Calculated results with some random noise added

According to approximate hybrid DFT (HSE06), the Zn-Y pair (Zn_{Al}–Y_{Al}) in sapphire (alumina) has an association energy (Y_{Al}^{×} + Zn_{Al}^{•} ⇌ (Y_{Al}–Zn_{Al})^{•}, positive = bound) of 0.75 eV. According to approximate hybrid DFT (HSE06), the vacancy-Al pair (V_{Y}–Al_{Y}) in cubic yttrium oxide (remark: the host may rearrange around Al_Y–v_Y(0)) has an association energy (Al_{Y}^{×} + V_{Y}^{×} ⇌ (Al_{Y}–V_{Y})^{×}, positive = bound) of 1.04 eV.